Machine-learning estimates, not calculations

formula & functional & remark & W_sep [J/m²] \\
\hline
cubic scandium monosulfide (100) on cubic germanium (100) & ML-r²SCAN+rVV10 & this method failed a lab check: work of separation & 1.21 \\
orthorhombic YGe (001) on orthorhombic Pd2B (010) & ML-r²SCAN+rVV10 & - & 2.5 \\
P63/mcm Zr5Al3C(10-10) on Pnma Co2Si(101) & ML-r²SCAN+rVV10 & - & 4.26 \\
half-Heusler DyNiSb (100) on monoclinic alumina (100) & ML-r²SCAN+rVV10 & - & 0.76 \\
hexagonal PtSb (10-10) on tetragonal SrTiN2 (001) & ML-r²SCAN+rVV10 & this method failed a lab check: work of separation & 0.69 \\
hexagonal hafnium (0001) on hexagonal copper scandium oxide (11-20) & ML-r²SCAN+rVV10 & this method failed a lab check: work of separation & 2.52 \\
cubic ZrMo2 (110) on orthorhombic Ru2Si (010) & ML-r²SCAN+rVV10 & - & 4.91 \\
trigonal tantalum hemicarbide (10-10) on trigonal Ti3O (0001) & ML-r²SCAN+rVV10 & - & 7.46 \\
MoSi2-type TaNi2 (001) on fcc copper (111) & ML-r²SCAN+rVV10 & - & 3.83 \\
hexagonal ZrNi3 (0001) on trigonal V6C5 (0001) & ML-r²SCAN+rVV10 & - & 4.8 \\
Pm-3m LaPd3(110) on P63/m Nb3Te4(10-10) & ML-r²SCAN+rVV10 & - & 1.89 \\
monoclinic cobalt monogermanide (110) on cubic germanium telluride (110) & ML-r²SCAN+rVV10 & this method failed a lab check: work of separation & 1.66 \\